Calculated results with some random noise added

| Formula | Space group | System | Functional | Remark | Result |
|---|---|---|---|---|---|
| alpha-quartz silica | P3221 | Na–C complex (Na_i–C_O) | approximate DFT-HSE06 | C_O–Na_i(+3) may not be converged; C_O–Na_i(+2) may not be converged; the host may rearrange around C_O–Na_i(+3) | (3+/2+) charge transition level above the VBM 1.24 eV |
| calcium fluoride (CaF2) | Fm-3m | Y–Na complex (Y_Ca–Na_Ca) | approximate DFT-HSE06 | - | E_bind (positive means attraction) for neutral defects 7.95 eV |
| hexagonal boron nitride | - | vacancy–Al complex (V_N–Al_B) | approximate DFT-HSE06 | - | E_bind (positive means attraction) for (Al_B-V_N)⁰ from Al_B⁰ + V_N⁰ 3.4 eV |
| β-gallium oxide | - | C–C complex (C_O–C_O) | approximate DFT-HSE06 | - | (2+/1+) charge transition level above the VBM 2.79 eV |
| bixbyite indium oxide | Ia-3 | migration of the Si interstitial, q=+4 | approximate DFT-HSE06 | - | migration energy (E_m) for three-dimensional transport 2.46 eV |
| carbon (C) | Fd-3m | Si–Si complex (Si_C–Si_C) | approximate DFT-HSE06 | - | (1+/0) charge transition level above the VBM 0.24 eV |
| zinc-blende gallium arsenide | - | Si–O complex (Si_As–O_As) | approximate DFT-HSE06 | - | E_bind (positive means attraction) for Fermi energy at the valence band edge 0.39 eV |
| C-type scandium oxide | - | Si–F complex (Si_Sc–F_O) | approximate DFT-HSE06 | - | (2+/0) charge transition level above the VBM 4.77 eV |
| rock-salt magnesium oxide | Fm-3m | migration of the vanadium interstitial, q=+2, unpaired electrons: 3 | approximate DFT-HSE06 | In r2SCAN a form with the displaced host atom further from the guest, or the host further rearranged, lies up to 0.2 eV below the lowest compact form | migration energy (E_m) for three-dimensional transport 1.27 eV |
| alpha-Al2O3 | R-3c | F on O's site next to Ti on Al's site | approximate DFT-HSE06 | - | (2+/1+) charge transition level below the CBM 4.71 eV |
| bulk 2H-tungsten disulfide | P63/mmc | migration of the Fe interstitial, q=+1, unpaired electrons: 3 | approximate DFT-HSE06 | - | (0 0 1) in-plane migration barrier 0.73 eV |
| cubic Y2O3 | Ia-3 | N on O's site next to interstitial H | approximate DFT-HSE06 | - | E_bind (positive means attraction) for (N_O-H_i)⁴⁺ from N_O³⁺ + H_i¹⁺ -1.02 eV |
| monoclinic hafnium oxide | P21/c | migration of the Ag interstitial, q=+1 | approximate DFT-r2SCAN | - | migration energy (E_m) for three-dimensional transport 2.34 eV |
| rutile tin dioxide | P42/mnm | migration of the Mn interstitial, q=+2, unpaired electrons: 5 | approximate DFT-HSE06 | - | ΔE_m ([0 0 1] direction) 0.02 eV |
| m-zirconia | - | Y–La complex (Y_Zr–La_Zr) | approximate DFT-HSE06 | - | E_bind (positive means attraction) for (La_Zr-Y_Zr)⁰ from La_Zr⁰ + Y_Zr⁰ 0.32 eV |
| α-gallium nitride | - | F–Sn complex (F_i–Sn_Ga) | approximate DFT-HSE06 | F_i can rearrange into a lower defect | E_bind (positive means attraction) for (Sn_Ga-F_i)¹⁺ from Sn_Ga¹⁺ + F_i⁰ 0.39 eV |
| diamond-cubic germanium | Fd-3m | migration of the As interstitial, q=+1 | approximate DFT-HSE06 | - | migration energy (E_m) for three-dimensional transport 0.08 eV |
| silicon-I | - | N–As complex (N_i–As_Si) | approximate DFT-HSE06 | - | E_bind (positive means attraction) for Fermi energy at the conduction band edge 1.14 eV |
| 4H-SiC | P63mc | C on Si's site next to vanadium (V, which isn't a vacancy) on Si's site | approximate DFT-HSE06 | - | E_bind (positive means attraction) for neutral defects -0.73 eV |
| ordered Hf0.5Zr0.5O2 | Pc | N–Ga complex (N_O–Ga_Hf), atomically ordered alloy | approximate DFT-HSE06 | - | (1+/2-) charge transition level below the CBM 3.18 eV |
| rhombohedral perovskite lanthanum aluminate | - | Sr–Mg complex (Sr_La–Mg_Al) | approximate DFT-HSE06 | the host may rearrange around Mg_Al–Sr_La(+2); the host may rearrange around Mg_Al–Sr_La(+1) | (2+/1+) charge transition level above the VBM 0.03 eV |
| rock-salt tantalum carbide | Fm-3m | diffusion of Ta-site Ti via Ta vacancies | approximate DFT-r2SCAN | The lowest form has the vacancy as far from the guest as the definition allows, so they may repel, and be kept together only by the definition | migration energy (E_m) for three-dimensional transport 5.3 eV |
| rock-salt titanium nitride | Fm-3m | diffusion of Ti-site Ni via Ti vacancies | approximate DFT-r2SCAN | - | migration energy (E_m) for three-dimensional transport 2.77 eV |
| Si2N2O | Cmc21 | P on Si's site next to interstitial H | approximate DFT-HSE06 | - | (0/2-) charge transition level below the CBM 1.6 eV |